Estimates for ideal, clean interfaces

{"formula": "hexagonal lanthanum (0001)/barium orthovanadate (0001) junction", "xc": "estimated r2SCAN+rVV10", "remark": "this method failed a lab check: work of separation", "interface separation energy [J/m^2]": 0.8}
{"formula": "P63/mmc Ti3SiC2(0001) on P6/mmm ThIr5(10-10)", "xc": "estimated r2SCAN+rVV10", "interface separation energy [J/m^2]": 5.7}